{"formula": "SrSc3Fe", "sg": "Pm-3m", "xc": "ML-DFT (r2SCAN)", "θ_CW [K]": 196}